Machine-learning estimates, not calculations

ML-estimated r2SCAN+rVV10 run on cubic BAs(111)B with a cubic PtAl(111) overlayer (remark: this method failed a lab check: work of separation) finished: ideal work of separation = 2.9 J/m²
ML-estimated r2SCAN+rVV10 run on orthorhombic BaMgF4(010) with a cubic CdS(110) overlayer finished: ideal work of separation = 0.7 J/m²
ML-estimated r2SCAN+rVV10 run on orthorhombic BiTaO4(110) with a hexagonal GaN(10-10) overlayer finished: ideal work of separation = 1.5 J/m²
ML-estimated r2SCAN+rVV10 run on hexagonal TaSi2(0001) with a hexagonal Tc(10-11) overlayer finished: ideal work of separation = 5.3 J/m²